According to ML-r2SCAN, monoclinic AgCu2F4 [No. 15] has a predicted E_gap of 0.00 eV. At the ML-r2SCAN level, tetragonal Mg2YRh5B2 [No. 127] shows a predicted E_gap of 0.00 eV. At the ML-r2SCAN level, Li5GaCu6 [Immm] shows a predicted E_gap of 0.00 eV. According to ML-r2SCAN+rVV10, monoclinic Sn2GeTe3 [No. 6] has a predicted E_gap of 0.10 eV.